{"compound": "BiMnVO₅", "space_group": "P2₁/c", "method": "ML-r2SCAN+U and HSE06", "electronic permittivity": 4.57}
{"compound": "Ca₂Co₃Ga₉", "space_group": "C2/c", "method": "ML-r²SCAN", "shear modulus [GPa]": 64}
{"compound": "Ir(111) on C(111) (diamond structure)", "method": "ML-r2SCAN+rVV10", "remark": "this method failed a lab check", "work of separation [J/m²]": 2.42}
{"compound": "YThCu6As4", "space_group": "P6/mmm", "system": "(10-11) surface", "method": "ML-r²SCAN", "surface energy [J/m2]": 0.89}